Estimated by a model fitted to DFT

{"compound": "sapphire (Al2O3)", "system": "(Sn_{Al} + Sn_{Al}) complex", "method": "ML-predicted DFT-HSE06", "remark": "shallow levels aren't counted", "(0/2-) level relative to the valence band maximum [eV]": 6.24}
{"compound": "wurtzite AlN", "space_group": "P63mc", "system": "Zn on Al's site next to interstitial Cr", "method": "surrogate DFT-HSE06", "remark": "shallow levels aren't counted", "(0/-) level relative to the valence band maximum [eV]": 4.54}
{"compound": "beta-Ga2O3", "system": "(K_{Ga} + La_{Ga}) complex", "method": "ML-estimated DFT-HSE06", "remark": "shallow levels aren't counted", "(-/2-) level's depth below the conduction band minimum [eV]": 2.51}
{"compound": "monoclinic HfO2", "system": "interstitial Pd (Pd_{i}) diffusion, q=0", "method": "surrogate DFT-HSE06", "migration barrier [eV]": 2.35}
{"compound": "anatase TiO2", "system": "interstitial Fe (Fe_{i}) diffusion, q=+4", "method": "estimated DFT-r2SCAN", "migration barrier [eV]": 0.98}
{"compound": "4H-SiC", "space_group": "P63mc", "system": "(F_{C} + Na_{i}) complex", "method": "ML-DFT-HSE06", "remark": "shallow levels aren't counted", "(4+/3+) level relative to the valence band maximum [eV]": 0.34}
{"compound": "zinc blende BAs", "system": "interstitial vanadium diffusion, q=+1", "method": "ML-estimated DFT-r2SCAN", "migration barrier [eV]": 2.27}
{"compound": "wurtzite GaN", "space_group": "P63mc", "system": "(P_{Ga} + V_{N}) complex", "method": "ML-DFT-HSE06", "remark": "shallow levels aren't counted", "(2+/+) level relative to the valence band maximum [eV]": 1.67}
{"compound": "α-quartz GeO2", "system": "(La_{Ge} + Mo_{Ge}) complex", "method": "ML-predicted DFT-HSE06", "remark": "shallow levels aren't counted", "(3+/2+) level relative to the valence band maximum [eV]": 0.21}
{"compound": "zinc blende ZnS", "system": "(Cl_{S} + Cl_{S}) complex", "method": "ML-DFT-HSE06", "binding energy (Cl_{S}^{+} + Cl_{S}^{+} → (Cl_{S}–Cl_{S})^{2+}, isolated defects minus complex) [eV]": -0.31}
{"compound": "ordered zinc blende In0.5Ga0.5As", "system": "interstitial W (W_{i}) diffusion, q=+1", "method": "ML-DFT-r2SCAN", "migration barrier [eV]": 0.73}
{"compound": "monoclinic ZrO2", "space_group": "P21/c", "system": "N on O's site next to interstitial Cu", "method": "ML-DFT-HSE06", "remark": "shallow levels aren't counted", "(0/2-) level relative to the valence band maximum [eV]": 4.9}